Estimated by a model fitted to DFT

ML-predicted HSE06 predicts that the Ta–vacancy pair moving on the Al sublattice in Al₂O₃ (alumina) in No. 12 (θ-phase, doubly negative) has a migration barrier of 2.76 eV.
ML-estimated HSE06 predicts that Mn migration by the interstitial mechanism in Ga2O3 in C2/m (β-phase, charge +1) has a migration barrier of 0.35 eV.
surrogate r2SCAN predicts that Co hopping between interstitial positions in ZrO₂ (zirconia) in No. 14 (monoclinic, triply positive) has a migration barrier of 3.51 eV.
surrogate HSE06 predicts that Ge hopping between interstitial positions in Y₃Al₅O₁₂ (YAG) in No. 230 (garnet, net charge 0) has a migration barrier of 0.69 eV.
ML-HSE06 gives Mn hopping between interstitial positions in HfSiO₄ (hafnium silicate) in No. 141 (zircon-type, singly positive) a migration barrier of 0.57 eV.
ML-estimated r2SCAN gives Cd hopping between interstitial positions in La₂O₃ (lanthanum oxide) in No. 164 (hexagonal, net charge 0) a migration barrier of 0.82 eV.
ML-predicted r2SCAN predicts that the In–vacancy pair moving on the Si sublattice in SiC (silicon carbide) in No. 186 (4H, triply positive) has a migration barrier of 5.49 eV.
estimated HSE06 predicts that Ta hopping between interstitial positions in BAs (boron arsenide) in No. 216 (zinc-blende, net charge 0) has a migration barrier of 2.62 eV.
surrogate r2SCAN predicts that the Sb–vacancy pair moving on the Si sublattice in Si (silicon) (net charge 0) has a migration barrier of 1.28 eV.
ML-estimated r2SCAN gives Re hopping between interstitial positions in TiO₂ (titanium dioxide) in No. 141 (anatase, net charge +5) a migration barrier of 2.09 eV.
ML-r2SCAN gives Au hopping between interstitial positions in HfO₂ (hafnium oxide) in No. 29 (polar orthorhombic, doubly positive) a migration barrier of 1.7 eV.
ML-predicted r2SCAN gives Pd migration by the interstitial mechanism in GeO2 in P42/mnm (rutile, charge 0) a migration barrier of 0.37 eV.
ML-predicted r2SCAN gives Bi migration by the interstitial mechanism in MgO in Fm-3m (rock-salt, charge +1) a migration barrier of 1.15 eV.
ML-r2SCAN predicts that the Ca–vacancy pair moving on the Ga sublattice in GaSb (gallium antimonide) (doubly positive) has a migration barrier of 1.74 eV.
ML-r2SCAN gives Cr hopping between interstitial positions in Si₂N₂O (disilicon dinitride oxide) in No. 36 (orthorhombic, triply positive) a migration barrier of 0.75 eV.
ML-r2SCAN gives vanadium hopping between interstitial positions in MoS₂ (molybdenum disulfide) in No. 194 (bulk 2H, singly positive) a migration barrier of 1.2 eV.
surrogate r2SCAN predicts that Y hopping between interstitial positions in SiO₂ (silica) in No. 154 (α-quartz, triply positive) has a migration barrier of 0.49 eV.
ML-predicted HSE06 predicts that Bi hopping between interstitial positions in GaAs (gallium arsenide) (singly positive) has a migration barrier of 1.08 eV.
ML-predicted r2SCAN predicts that Ga hopping between interstitial positions in WS₂ (tungsten disulfide) in No. 194 (bulk 2H, singly positive) has a migration barrier of 1.23 eV.
ML-estimated r2SCAN gives Pd hopping between interstitial positions in ZnO (zinc oxide) (doubly positive) a migration barrier of 1.12 eV.
ML-predicted r2SCAN predicts that the Be–vacancy pair moving on the Ti sublattice in TiSi₂ (titanium disilicide) in No. 70 (C54) has a migration barrier of 3.25 eV.
ML-predicted HSE06 predicts that Cr hopping between interstitial positions in SnO (tin monoxide) in No. 129 (tetragonal, singly positive) has a migration barrier of 0.69 eV.
ML-r2SCAN gives S migration by the interstitial mechanism in LiTaO3 in R3c (rhombohedral, charge +2) a migration barrier of 1.3 eV.
ML-estimated r2SCAN gives As hopping between interstitial positions in Si₃N₄ (silicon nitride) in No. 176 (β-phase, triply positive) a migration barrier of 0.28 eV.
surrogate HSE06 gives F hopping between interstitial positions in Sc₂O₃ (scandium oxide) in No. 206 (bixbyite, singly positive) a migration barrier of 2.68 eV.
ML-predicted r2SCAN gives Ti migration by the interstitial mechanism in GaN in P63mc (wurtzite, charge +1) a migration barrier of 1.78 eV.
ML-r2SCAN predicts that F migration by the vacancy mechanism in ZnTe in F-43m (zinc-blende, on Te's site, paired with a vacancy of Te, charge +1) has a migration barrier of 1.9 eV.
ML-estimated HSE06 predicts that Pt hopping between interstitial positions in ZnS (zinc sulfide) in No. 216 (zinc-blende, doubly positive) has a migration barrier of 0.97 eV.
estimated r2SCAN predicts that Ru hopping between interstitial positions in InGaAs₂ in No. 115 (ordered zinc-blende, doubly positive) has a migration barrier of 0.88 eV.
surrogate r2SCAN gives Ni hopping between interstitial positions in InP (indium phosphide) (doubly positive) a migration barrier of 0.92 eV.
surrogate r2SCAN gives the Hf–vacancy pair moving on the Cd sublattice in CdTe (cadmium telluride) (doubly negative) a migration barrier of 1.5 eV.
ML-HSE06 gives Fe hopping between interstitial positions in YOF (yttrium oxyfluoride) in No. 166 (rhombohedral, triply positive) a migration barrier of 1.56 eV.